Approximate values from a learned model

[ML-DFT-r2SCAN] GaIrTa (No. 63): Young's modulus = 261 GPa
[ML-r2SCAN+rVV10] RuLa₃Te₂ (No. 139): Young's modulus = 70 GPa
[ML-DFT-r2SCAN] Sn₄AuAg (No. 63): Young's modulus = 30.5 GPa
[ML-r2SCAN+rVV10] C₄H₁₀BN₃ (No. 14): Young's modulus = 16.7 GPa
[ML-DFT-r2SCAN] In₂Pa₆C (No. 225): Young's modulus = 108 GPa
[ML-DFT-r2SCAN] Al₂Ni₆Y₃ (No. 229): Young's modulus = 148 GPa
[ML-r2SCAN+U] CuVTa₂O₈ (No. 2): Young's modulus = 158 GPa
[ML-r2SCAN+rVV10] CuCsSe₆ (No. 2): Young's modulus = 24.1 GPa
[ML-r2SCAN+rVV10] CaPtSc (No. 187): Young's modulus = 50 GPa
[ML-DFT-r2SCAN] Sc21Ga3Ag7SnC8 (P-31m): Young's modulus = 115 GPa
[ML-DFT-r2SCAN] TiH₄Rh₄F₁₂ (No. 10): Young's modulus = 60 GPa
[ML-r2SCAN+rVV10] Ga₂N₃Si (No. 194): Young's modulus = 263 GPa
[ML-DFT-r2SCAN] AgPtRb (No. 7): Young's modulus = 44.6 GPa
[ML-r2SCAN+U] Mn(HSeO4)2 (P21/c): Young's modulus = 41.8 GPa
[ML-DFT-r2SCAN] V5ScB2 (I4/mcm): Young's modulus = 238 GPa
[ML-r2SCAN+rVV10] InTiHf₂ (No. 123): Young's modulus = 139 GPa